Neither calculated nor measured, every value below is a machine-learned model's estimate of what the named method would find. Some random noise has been added.

We report the estimated r²SCAN relaxed separation work for the interface between Au (001) and NiGe (011) (MnP type) containing H at a dose of 5.6e14 cm^-2 (remark: not checked against measurements) as 1.3 J m⁻².
Next is the RuAl (110)/Sr-ended SrHfO3 (101) (orthorhombic perovskite type) junction incorporating 0.45 ML of F (remark: this method failed a lab check: a work of adhesion's change between two substrates), where estimated r2SCAN+rVV10 puts the relaxed separation energy per unit area at 1.42 J m⁻².
Our estimated HSE06 estimate of the pairing energy (neutral pair from neutral constituents, positive if bound) for the Zr-C pair (Zr_{i}–C_{i}) in B3 AlAs is 3.7 eV.
We report the estimated HSE06 complex binding energy (positive means attraction) for neutral pair from neutral constituents for a defect pair of a Hf dopant on a Si site and a Sr dopant on a Si site in 3C-SiC as 0.1 eV.
The estimated HSE06 value of the binding energy E<sub>b</sub> for neutral defects (energy released on pairing) for the Cl<sub>Si</sub>-W<sub>Si</sub> associate in diamond cubic silicon (Fd-3m) is about 2.04 eV.
Method: estimated HSE06; property: binding energy Eb for neutral defects (energy cost of separating the pair); structure: Cl on Ge's site next to Te on Ge's site in diamond-cubic Ge (Fd-3m); value: 1.5 eV.
Here the relaxed separation work for the La (111)/TaB (111) (CrB type) interface after the addition of an amount of F equivalent to 0.86 ML (remark: not checked against measurements) is given by estimated r²SCAN as 2.3 J m⁻².
Property: complex binding energy for neutral defects (positive means attraction); system: a Zr-site vacancy complexed with Li at an interstitial site (V_Zr–Liᵢ) in zircon-type ZrSiO₄; estimated HSE06 value: 6.6 eV.
Estimated HSE06 puts the complex binding energy for neutral defects (energy cost of separating the pair) for a nearest-neighbor Br(P)–Ru(i) pair in GaP at about -0.1 eV.
In the estimated HSE06 description of Br on N's site next to Ge on Si's site in beta-Si3N4 (P63/m), the binding energy for neutral pair from neutral constituents (positive = bound) is 1.2 eV.
In the estimated r²SCAN description of Ni2Si (210) (Co2Si type) covered first with H at a coverage of 1.42 ML and then with Ag (111) (remark: not checked against measurements), the work of separation (relaxed, with the impurity staying on whichever surface gives the lower energy) is about 0.9 J m⁻².
